Machine-learning estimates, not calculations

Compound; Method; Remark; Result
cubic TiRu(100) on a monoclinic Nb₂Se(100) substrate; ML-estimated r2SCAN+rVV10; -; work per unit area to separate the interface into two free surfaces 3.17 J/m^2
orthorhombic Pd₃B(001) on a L12 NbRh₃(100) substrate; ML-estimated r2SCAN+rVV10; -; work per unit area to separate the interface into two free surfaces 4.05 J/m^2
cubic ScSe(100) on a hexagonal La(0001) substrate; ML-estimated r2SCAN+rVV10; -; work per unit area to separate the interface into two free surfaces 1.35 J/m^2
CsCl-type TmTl(100) on an orthorhombic Sr₂Ge(001) substrate; ML-estimated r2SCAN+rVV10; this method failed a lab check: work of separation; work per unit area to separate the interface into two free surfaces 1.51 J/m^2
R-3m Al4C3(0001) on P-3m1 Pd3P2S8(0001); ML-estimated r2SCAN+rVV10; -; work per unit area to separate the interface into two free surfaces 0.27 J/m^2
C15 YNi₂(100) on an α-V₂C(110) substrate; ML-estimated r2SCAN+rVV10; -; work per unit area to separate the interface into two free surfaces 3.78 J/m^2
Pm-3m KTaO3(110) on Pmc21 ScAlN2(010) [wurtzite (10-10)]; ML-estimated r2SCAN+rVV10; -; work per unit area to separate the interface into two free surfaces 1.52 J/m^2
interface between Al₃Sc(111) and rutile-structured SnO₂(100); ML-estimated r2SCAN+rVV10; this method failed a lab check: a work of adhesion's change between two substrates; reversible work per unit area to separate the interface into two free surfaces 3.71 J/m^2
P4/nmm TaMoN(001) on P213 RuGe(100); ML-estimated r2SCAN+rVV10; this method failed a lab check: work of separation; work per unit area to separate the interface into two free surfaces 2.06 J/m^2
P63/mmc Zr2InN(0001) on Fm-3m NaF(100); ML-estimated r2SCAN+rVV10; this method failed a lab check: work of separation; work per unit area to separate the interface into two free surfaces 0.29 J/m^2
rhombohedral Pt₂Te₃(0001) on a bcc V(100) substrate; ML-estimated r2SCAN+rVV10; -; work per unit area to separate the interface into two free surfaces 2.09 J/m^2
β-Mn-type Mo₃Al₂C(100) on an aragonite-type NdBO₃(101) substrate; ML-estimated r2SCAN+rVV10; this method failed a lab check: work of separation; work per unit area to separate the interface into two free surfaces 1.43 J/m^2